rock salt-structured potassium chloride (110)–rhodium(001) interface by ML-r2SCAN+rVV10 with HSE06 band edges -> n-type SBH 2.57 eV
zircon-structured zirconium silicate (100)–antimony(0001) interface by ML-r2SCAN+rVV10 with HSE06 band edges -> n-type SBH 2.04 eV
bismite-structured bismuth oxide (010)–antimony(0001) interface by ML-r2SCAN+rVV10 with HSE06 band edges -> n-type SBH 1.54 eV
scheelite-structured YLF(101)–nickel monoaluminide (110) interface by ML-r2SCAN+rVV10 with HSE06 band edges -> n-type SBH 3.80 eV
Cd(0001) on SrF2(110) (fluorite structure) by ML-r2SCAN+rVV10 with HSE06 band edges -> n-type SBH 3.66 eV
Pd(001) on Mg-ended KMgF3(001) (cubic perovskite structure) by ML-r2SCAN+rVV10 with HSE06 band edges -> n-type SBH 5.11 eV
cubic perovskite-structured potassium tantalate (110)–cobalt aluminide (110) interface by ML-r2SCAN+rVV10 with HSE06 band edges -> n-type SBH -0.30 eV
titanium dioxide (101) (rutile type)–beryllium(0001) interface by ML-r2SCAN+rVV10 with HSE06 band edges -> n-type SBH 0.42 eV
Ir(111) on YF3(111) (β-YF3 structure) by ML-r2SCAN+rVV10 with HSE06 band edges -> n-type SBH 4.87 eV
Ir(111) on KBr(001) (rock salt structure) by ML-r2SCAN+rVV10 with HSE06 band edges -> n-type SBH 3.00 eV
Sr(111) on LiGaO2(100) (β-NaFeO2 structure) by ML-r2SCAN+rVV10 with HSE06 band edges -> n-type SBH 0.71 eV
orthorhombic perovskite-structured yttrium orthoaluminate (010)–yttrium(0001) interface by ML-r2SCAN+rVV10 with HSE06 band edges -> n-type SBH 2.90 eV
boron nitride (0001) (layered boron nitride type)–scandium trialuminide (111) interface by ML-r2SCAN+rVV10 with HSE06 band edges -> n-type SBH 3.18 eV
Rh(001) on BP(110) (zinc blende structure) by ML-r2SCAN+rVV10 with HSE06 band edges -> n-type SBH 1.52 eV
Pb-ended tetragonal perovskite-structured lead titanate (100)–cobalt(0001) interface by ML-r2SCAN+rVV10 with HSE06 band edges -> n-type SBH 1.08 eV
SrO-ended cubic perovskite-structured strontium titanate (001)–nickel(111) interface by ML-r2SCAN+rVV10 with HSE06 band edges -> n-type SBH 0.99 eV
wurtzite-structured zinc oxide (10−10)–tungsten(110) interface by ML-r2SCAN+rVV10 with HSE06 band edges -> n-type SBH -0.18 eV
Cd(0001) on KBr(001) (rock salt structure) by ML-r2SCAN+rVV10 with HSE06 band edges -> n-type SBH 2.37 eV
Ir(111) on Li2O(110) (antifluorite structure) by ML-r2SCAN+rVV10 with HSE06 band edges -> n-type SBH 4.06 eV
Bi(0001) on CaF2(110) (fluorite structure) by ML-r2SCAN+rVV10 with HSE06 band edges -> n-type SBH 4.99 eV
TiAl(101) on Nb2O5(110) (B-type pentoxide structure) by ML-r2SCAN+rVV10 with HSE06 band edges -> n-type SBH 0.30 eV
lithiophosphate-structured lithium phosphate (010)–osmium(0001) interface by ML-r2SCAN+rVV10 with HSE06 band edges -> n-type SBH 4.33 eV
gallium oxide (01−12) (corundum type)–barium(110) interface by ML-r2SCAN+rVV10 with HSE06 band edges -> n-type SBH 0.31 eV
olivine-structured beryllium aluminate (101)–silver(111) interface by ML-r2SCAN+rVV10 with HSE06 band edges -> n-type SBH 4.83 eV
zircon-structured scandium phosphate (100)–bismuth(0001) interface by ML-r2SCAN+rVV10 with HSE06 band edges -> n-type SBH 1.91 eV
X2 oxyorthosilicate-structured yttrium orthosilicate (001)–cerium(111) interface by ML-r2SCAN+rVV10 with HSE06 band edges -> n-type SBH 2.03 eV
silicon nitride (10−10) (β-silicon nitride type)–tin(100) interface by ML-r2SCAN+rVV10 with HSE06 band edges -> n-type SBH 3.48 eV
calcite-structured magnesium carbonate (10−14)–lithium(110) interface by ML-r2SCAN+rVV10 with HSE06 band edges -> n-type SBH 1.38 eV
hafnium oxide (100) (polar orthorhombic hafnia type)–titanium aluminide (101) interface by ML-r2SCAN+rVV10 with HSE06 band edges -> n-type SBH 1.59 eV
orthorhombic perovskite-structured lanthanum scandate (010)–CuPd(110) interface by ML-r2SCAN+rVV10 with HSE06 band edges -> n-type SBH 3.62 eV
lithiophosphate-structured lithium phosphate (110)–rhodium(111) interface by ML-r2SCAN+rVV10 with HSE06 band edges -> n-type SBH 4.88 eV
Cu3Au(111) on Al2O3(11−20) (corundum structure) by ML-r2SCAN+rVV10 with HSE06 band edges -> n-type SBH 3.39 eV